crystal; symmetry; case; method; change in total magnetic moment [μ_B]
HfSbTe4; P21/c, No. 14; neutral Hf monovacancy (V(Hf)), under hafnium-rich conditions; ML-r²SCAN; 0.0
HfZn3; Cmcm, No. 63; neutral Zn monovacancy (V(Zn)), under zinc-rich conditions; ML-r²SCAN; 0.0